Estimates, from a fitted model

Columns: ML-estimated forbidden gap [eV]; ML-estimated Debye temperature [kelvin]; ML-estimated room-temperature thermal conductivity [W/(m K)]
Hf0.2Sn0.8Se2 | 1.0, 190, 1.88
GaTlAs₂S₆ | 2.2, 194, 0.88
SnNiNa₂S₄ | 1.4, 259, 1.56
EuS₀.₁₅O₀.₈₅ | 1.2, 320, 2.25
Ge0.9Si0.1V4S8 | 0.38, 383, 2.14
BiGaTeS₆ | 1.5, 209, 1.03
Cs₀.₀₄Rb₀.₉₆GdS₂ | 3.8, 253, 2.03
GaN₀.₉₉Sb₀.₀₁ | 3.0, 624, 85
CuKH₂F₆ | 3.5, 286, 1.49
Li₂BaSiSe₄ | 3.2, 232, 1.44
Fe₁.₉₄Ni₀.₀₆O₃ | 2.1, 580, 9.3
LaFeN3 | 0.69, 428, 7.7
HRhO₂ | 2.1, 514, 12.0
Ba₀.₉₂Sr₀.₀₈SF | 2.7, 255, 1.39
H₇WIO₁₀ | 3.7, 275, 1.16
CsInTe₀.₁Se₁.₉ | 2.5, 139, 0.57
PrNaRb₂Cl₆ | 6.4, 191, 0.77
BaMn₁.₉₇Zn₀.₀₃Sb₂ | 0.42, 205, 1.63
Cs₃Cu₃Te₇Pt₂ | 0.70, 143, 1.98
AgTeP2 | 1.0, 205, 1.23
NiRbI₃ | 1.5, 121, 0.67
Ag2SnHgS4 | 1.4, 183, 0.72
Zn₀.₈Ga₀.₂O | 3.4, 437, 19.4
CaO₂ | 5.2, 556, 5.5